trigonal O2 S1 Sc2 (P-3m1, no. 164), T = 300 K | ML-DFT (r2SCAN) | lattice thermal conductivity without isotope scattering: 15.0 W/m-K
orthorhombic Al2 Be1 Se4 (Pnma, no. 62) | ML-DFT (r2SCAN) | κ_L (avg., isotopically pure, 300 K, r2SCAN-BTE): 6.6 W/m-K
triclinic Ge4 O20 Sr4 Ti3 Zr1 (P-1, no. 2) | ML-DFT (r2SCAN) | κ_L (avg., isotopically pure, 300 K, r2SCAN-BTE): 2.90 W/m-K
Ti2Sn3O10 (P-1), at 300 K | ML-r2SCAN+rVV10 | lattice thermal conductivity without isotope scattering: 8.4 W/m-K
monoclinic Ag1 Al1 Cs1 K1 Sb2 (P21, no. 4), T = 300 K | ML-r2SCAN+rVV10 | lattice thermal conductivity without isotope scattering: 0.63 W/m-K
monoclinic Co3 Ga3 O14 V2 (C2/m, no. 12), T = 300 K | ML-DFT (r2SCAN) | lattice thermal conductivity without isotope scattering: 11.3 W/m-K
triclinic LaH6C2N2O (P-1, no. 2), temperature: 300 | ML-r2SCAN+rVV10 | κ_L (avg., isotopically pure, 300 K, r2SCAN-BTE): 1.90 W/m-K
orthorhombic Ba1 Co1 O6 Se2 (Pnma, no. 62), T = 300 K | ML-r2SCAN+U | lattice thermal conductivity without isotope scattering: 1.58 W/m-K
monoclinic Ag6 O18 W2 Zn9 (C2/m, no. 12) | ML-DFT (r2SCAN) | κ_L (avg., isotopically pure, 300 K, r2SCAN-BTE): 2.83 W/m-K
monoclinic F1 Pb1 Te1 (C2/m, no. 12) | ML-DFT (r2SCAN) | κ_L (avg., isotopically pure, 300 K, r2SCAN-BTE): 0.94 W/m-K
orthorhombic As1 Hg1 Na1 (Fddd, no. 70), T = 300 K | ML-r2SCAN+rVV10 | lattice thermal conductivity without isotope scattering: 0.94 W/m-K
monoclinic Ag1 In1 Se1 Te1 (Cc, no. 9), temperature: 300 | ML-DFT (r2SCAN) | κ_L (avg., isotopically pure, 300 K, r2SCAN-BTE): 1.03 W/m-K
orthorhombic Al2 As6 Ca5 (Pbam, no. 55), T = 300 K | ML-DFT (r2SCAN) | lattice thermal conductivity without isotope scattering: 3.09 W/m-K
KGaGe4Se10 (F-43m), temperature: 300 | ML-r2SCAN+rVV10 | κ_L (avg., isotopically pure, 300 K, r2SCAN-BTE): 0.308 W/m-K
monoclinic ordered Mg2.5Zn0.5Sb2 (Pm, no. 6) | ML-DFT (r2SCAN) | κ_L (avg., isotopically pure, 300 K, r2SCAN-BTE): 0.89 W/m-K
trigonal Ca2 Cl2 Se1 (P-3m1, no. 164) | ML-r2SCAN+rVV10 | κ_L (avg., isotopically pure, 300 K, r2SCAN-BTE): 4.2 W/m-K
matlockite-type BaHBr, T = 300 K | ML-r2SCAN+rVV10 | lattice thermal conductivity without isotope scattering: 3.3 W/m-K
orthorhombic Na2 Se1 (Pnma, no. 62), T = 300 K | ML-DFT (r2SCAN) | lattice thermal conductivity without isotope scattering: 1.13 W/m-K
CoSO4 (Pmn21), at 300 K | ML-r2SCAN+rVV10 | lattice thermal conductivity without isotope scattering: 4.3 W/m-K
CrTlRuO6 (P42nm), at 300 K | ML-r2SCAN+U | lattice thermal conductivity without isotope scattering: 7.3 W/m-K
rhombohedral Na2 S4 Sn1 Sr1 (R3c, no. 161), T = 300 K | ML-DFT (r2SCAN) | lattice thermal conductivity without isotope scattering: 0.78 W/m-K
monoclinic Br1 Cu1 Te2 (P21/c, no. 14) | ML-r2SCAN+rVV10 | κ_L (avg., isotopically pure, 300 K, r2SCAN-BTE): 1.03 W/m-K
triclinic Au1 Ga3 O6 (P-1, no. 2) | ML-DFT (r2SCAN) | κ_L (avg., isotopically pure, 300 K, r2SCAN-BTE): 11.4 W/m-K
rhombohedral Co1 Fe1 Lu1 O6 Sc1 (R3m, no. 160), T = 300 K | ML-r2SCAN+U | lattice thermal conductivity without isotope scattering: 10.4 W/m-K
Ba3MgRuIrO9 (Cmm2), at 300 K | ML-DFT (r2SCAN) | lattice thermal conductivity without isotope scattering: 3.14 W/m-K
hexagonal Ca2 O15 Sm6 Sr1 Zn3 (P-6, no. 174), T = 300 K | ML-DFT (r2SCAN) | lattice thermal conductivity without isotope scattering: 1.90 W/m-K
ScIn2FeO6 (R3), at 300 K | ML-r2SCAN+U | lattice thermal conductivity without isotope scattering: 10.2 W/m-K
Ho2Se4O11 (C2/c), at 300 K | ML-DFT (r2SCAN) | lattice thermal conductivity without isotope scattering: 2.13 W/m-K
monoclinic As1 Ba1 Be1 Ge1 Sb1 (C2, no. 5), T = 300 K | ML-r2SCAN+rVV10 | lattice thermal conductivity without isotope scattering: 2.01 W/m-K
trigonal O3 Tm2 (P-3m1, no. 164), temperature: 300 | ML-DFT (r2SCAN) | κ_L (avg., isotopically pure, 300 K, r2SCAN-BTE): 5.9 W/m-K
cubic Al2 Mn3 O12 Si3 (Ia-3d, no. 230), T = 300 K | ML-r2SCAN+U | lattice thermal conductivity without isotope scattering: 3.7 W/m-K
trigonal F1 Rh1 S1 (P3m1, no. 156), T = 300 K | ML-r2SCAN+rVV10 | lattice thermal conductivity without isotope scattering: 36 W/m-K